The following values are all machine-learning estimates of the named functional's results, rather than calculations or measurements. Some random noise has been added.

Turning to the nearest-neighbour configuration of a single Ni interstitial and a single F atom replacing Si in silicon, the estimated HSE06 neutral-pair binding energy amounts to 2.5 eV.
The estimated HSE06 data give the trap binding energy (last interstitial only, all species neutral, positive if trapped) for the Hf_i defect held at the MgV complex in germanium as about 2.84 eV.
Within estimated HSE06, the pair binding strength (energy by which the neutral pair lies below its separate neutral constituents) for a defect pair in silicon with Co substituting for Si next to one Cl atom in an interstitial position comes to 1.1 eV.
At the estimated r2SCAN level, the bulk-to-interface transfer energy (dopant energy at the best interface site minus that in the semiconductor) for Mo at an interstitial site sitting between the amorphous ErLaO3 film and the Si(001) surface (remark: an idealized interface; a learned potential made the glass) is -3.47 eV.
Estimated HSE06 | SiGe (F-43m) containing an interstitial H atom and Ta at a site normally held by Si as nearest neighbours | binding energy (cost of moving the two defects far apart, all species neutral) | 1.4 eV
[estimated r2SCAN] The interfacial segregation energy (energy at the preferred interface site, taking the semiconductor interior as zero) for a substitutional Sb atom at the plane of contact between CaGe and Ge(001) (remark: an idealized interface) is -2.0 eV.
For the interfacial work of separation of Co(0001) on rock salt-type LiF(001) with 0.42 ML of Si between them (remark: not checked against measurements), estimated r2SCAN yields 0.1 J/m2.
For one Nb atom in an interstitial position at an interface site in the Cu/Si(111) stack (remark: an idealized interface), the segregation energy per atom (most stable interface position minus a position inside the semiconductor) at the estimated r2SCAN level of theory is -1.36 eV.
Method: estimated r2SCAN; property: relaxed adhesion energy (work per area to split the interface, minimized over which surface keeps the impurity); structure: Ti(0001)/LaScO3(010) (orthorhombic perovskite structure) with S at an areal density of 8.2 nm^-2 between film and substrate (remark: not checked against measurements); value: about 1.44 J/m2.
The binding energy (drop in energy from two distant neutral defects to one neutral pair) that estimated HSE06 assigns to the first-neighbour pair formed by one Mg atom in place of a host Si atom and interstitial C in SiGe (F-43m) is 0.9 eV.
